# Learned estimates of DFT results for possibly hypothetical materials

| formula | method | remark | Young's modulus E [GPa] |
|---|---|---|---|
| amorphous Ca55Nb45 oxide | ML-r2SCAN+rVV10 | a learned potential made the glass | 73 |
| Fe-Ni-Y-Zr metallic glass (21 at.% Ni, 11 at.% Y and 7 at.% Zr, balance Fe) | ML-r2SCAN | a learned potential made the glass; the modulus is about 15% above a fully relaxed glass's | 104 |